formula  space group  case  theory  remark  result
Au2Ga/AlN (10-10) interface  -  -  ML-r2SCAN meta-GGA  -  interface energy per unit area 1.38 J/m²
Tl3Ca on amorphous SiO2  -  -  ML-r2SCAN meta-GGA  a learned potential made the glass  unrelaxed work of adhesion 1.02 J/m²
anti-CdI2-type Nb2C (01−11) with an Ag (001) overlayer  -  -  ML-r²SCAN+rVV10  this method failed a lab check  interfacial cleavage energy 2.45 J/m²
ZnLuAgSe3  P3m1, #156  -  ML-r²SCANh  -  static dielectric constant 12.3
Cmc21 BaMgF4(010) on P212121 BaSiO3(001)  -  -  ML-r²SCAN+rVV10 with HSE06 band edges  -  VBO (BaMgF4 − BaSiO3) -2.92 eV
GaAs/Hg0.375Zn0.625S on GaAs(001)  -  -  ML-HSE06+SOC  this method failed a lab check  CBO (Hg0.375Zn0.625S − GaAs) -0.53 eV
C2O2Cl4  P21/c, #14  -  ML-r²SCAN, quasi-harmonic to first order  -  α_V/3 at 300 K (r2SCAN) 31.1 ppm/°C
β-Al0.75In0.5Ga0.75O3/β-Ga2O3 on β-Ga2O3(001)  -  -  an ML model of a dielectric-dependent hybrid+SOC  this method failed a lab check  CBO (β-Ga2O3 − β-Al0.75In0.5Ga0.75O3) -0.05 eV
RuSb/Ge (110) interface  -  -  ML-r2SCAN meta-GGA  -  interface energy per unit area 0.42 J/m²
CsVF3  R-3m, #166  -  ML-HSE06 hybrid DFT  -  ε_inf 2.44
SrTeO2  Cmc21, #36  -  ML-r²SCAN+rVV10  -  electron effective mass 0.69 m_e
Si8Ba7S  P21/c  -  ML-r²SCAN+rVV10  without LO-TO splitting  highest Γ-point phonon frequency 454 cm⁻¹
BH4N  P1, #1  nitrogen self-interstitial  ML-r²SCAN with HSE06 band edges  further charges may be stable  (0/-) acceptor level above the valence band 3.72 eV
(11-20)-oriented Mg3Sc5N7 surface  R3m, #160  -  ML-r²SCAN+rVV10  -  γ_surf 2.20 J/m²
amorphous 51.7Al2O3·17.8Ga2O3·30.5TiO2  -  -  ML-r²SCAN with HSE06's shift  a learned potential made the glass; this method failed a lab check  predicted E_Tauc 4.40 eV
CoSi on ZnO(0001)  -  -  ML-r²SCAN with HSE06 band edges  this method failed a lab check  Schottky barrier height for electrons -0.65 eV
Al6WO12  P-1, #2  temperature: 300  ML-r2SCAN meta-GGA  -  κ_L (avg., isotopically pure, 300 K, r2SCAN-BTE) 9.5 W m⁻¹ K⁻¹
Lu2Mn3Si3O12  P-1, #2  -  ML-r2SCAN meta-GGA  -  κ_L (avg., isotopically pure, 300 K, r2SCAN-BTE) 2.19 W m⁻¹ K⁻¹
bilayer CrS2  -  -  ML-r²SCAN+rVV10  this method failed a lab check  reversible work of separation per unit interface area 0.387 J/m²
Si0.75Ge0.25/GaAs on ZnS0.0625Se0.8125Te0.125(110)  -  -  ML-HSE06+SOC  this method failed a lab check  VBO (Si0.75Ge0.25 − GaAs) 0.12 eV
Be4Ge5As6Po  F-43m, #216  germanium self-interstitial  ML-r²SCAN+rVV10 with HSE06 band edges  further charges may be stable  (+/0) donor level above the valence band 0.47 eV
RbCaPd2As3P  Pm, #6  -  ML-r2SCAN meta-GGA  -  enthalpy of formation -0.67 eV per atom
FrTl2TcAsCl12  P-1, #2  -  ML-r²SCAN+rVV10  -  electron effective mass 7.9 m_e
(0001)-oriented FePt3 surface  P63/mmc, #194  -  ML-BEEF-vdW, on RPBE's structures  -  ΔE_ads of H* (DFT, BEEF-vdW) -0.33 eV